- junction between Ge and Ge0.1875Si0.8125, strained to Si0.40625Ge0.59375 (001): ML-HSE06 + spin-orbit coupling (remark: this method failed a lab check) electron barrier from the first layer into the second -0.56 eV
- ordered Rb0.5Na1.5PdO2 (space group #22), at T = 300 K: ML-r2SCAN meta-GGA isotopically pure lattice thermal conductivity 3.6 W/(m K)
- (02-21)-oriented LiSbS2 surface (space group #148): ML-r2SCAN meta-GGA ionization potential 5.39 eV
- K2Hf(PO4)2 (space group P-3): ML-DD-r2SCANH with spin-orbit coupling predicted band gap 9.43 eV
- PdCuZn3 (space group I4mm): ML-r2SCAN meta-GGA shear modulus 34.8 GPa
- orthorhombic LaYO3(110) covered by zircon-type ZrSiO4(100): ML-r2SCAN+rVV10 (remark: this method failed a lab check) work of separation 1.92 J/m²
- Y2Si2O7(110)/In(101) interface: ML-r2SCAN+rVV10 with HSE06 band edges electron barrier 2.24 eV
- NaYSiS4 (space group P21), at 300 K: ML-r2SCAN meta-GGA isotopically pure lattice thermal conductivity 0.86 W/(m K)
- KRbSrW6Cl18 (space group #146): ML-HSE06 hybrid DFT predicted band gap 3.38 eV
- MgPdZn3 (space group P21/m), (10-2) surface: ML-RPBE adsorption energy of Cl by RPBE -1.37 eV
- a-Hf0.9Lu0.1O1.42N0.35/Si heterojunction: ML-r2SCAN with hybrid band edges (remark: a learned potential made the glass; this method failed a lab check) electron barrier 1.23 eV
- Bi2Ge3Se6 (space group R-3m): ML-r2SCAN meta-GGA shear modulus 20.0 GPa
- Ca4Ta2O9 (space group #14), strontium-on-oxygen substitution: ML-r2SCAN with HSE06 band edges (remark: further charges may be stable) transition level above valence band (0/-1) 4.81 eV
- amorphous Si58Mg42 oxynitride with 9% N: an ML model of a learned potential density 2.61 g/cm³
- glassy Ge0.69Sb0.31: ML-r2SCAN meta-GGA (remark: a learned potential made the glass) static dielectric constant 28.3
- SrAl3Ga9Ir2 (space group Cmcm), (100) surface: ML-r2SCAN meta-GGA work function 4.08 eV
- SbO(TaO4) (space group C2/c): ML-r2SCAN+rVV10 static dielectric constant 22.7
- RuAl(110) on ZnGa2O4(001) (spinel structure): ML-r2SCAN+rVV10 (remark: this method failed a lab check) work of separation 1.44 J/m²
- Y4Th3RuGe2Si10 (space group #1): ML-r2SCAN meta-GGA plasma frequency 2.29 eV
- Ra4GeSiSe8 (space group Pmc21): ML-r2SCAN+rVV10 formation energy -1.60 eV per atom
- In0.375Al0.625N/Al0.9375Ga0.0625N on ZnO(0001): ML-HSE06 + spin-orbit coupling (remark: this method failed a lab check) hole barrier from the first layer into the second 0.39 eV
- PaBi9Sb3TeP (space group Cmmm): ML-r2SCAN meta-GGA formation energy -0.09 eV per atom
- glassy Zr0.84Hf0.08Ge0.08Ox: ML-r2SCAN+rVV10 (remark: a learned potential made the glass) formation energy -3.52 eV/atom
- Hf3TiVCr3Si4 (space group P3), Ti and Si on each other's sites, charge: 0: ML-r2SCAN meta-GGA energy to exchange two nearby atoms 2.11 eV
- amorphous W68N32: ML-r2SCAN meta-GGA (remark: a learned potential made the glass) density 16.03 g/cm³
- IrMg/a-SiO2 interface: ML-r2SCAN meta-GGA (remark: a learned potential made the glass; this method failed a lab check) effective work function 3.34 eV
- P63mc BeO(10-10) on P-1 In4Sn3O12(001): ML-r2SCAN+rVV10 with HSE06 band edges valence offset (film less substrate) 0.06 eV
- amorphous Hf0.6Zn0.4O0.97N0.42 on GaN: ML-r2SCAN with hybrid band edges (remark: a learned potential made the glass; this method failed a lab check) electron barrier 0.83 eV
- (111)-oriented K3AlTe3 surface (space group #14): ML-RPBE adsorption energy of H by RPBE 1.08 eV
- ZnPd3O7 (space group #62), one palladium and one zinc atom with their lattice sites swapped, charge: 0: ML-r2SCAN meta-GGA energy to exchange two nearby atoms 1.56 eV
- Sr2S4YAs3 (space group #115): ML-HSE06 hybrid DFT predicted band gap 0.00 eV
- ScIn2 (space group #141), one indium and one scandium atom with their lattice sites swapped, charge: 0: ML-r2SCAN meta-GGA energy to exchange two nearby atoms 1.65 eV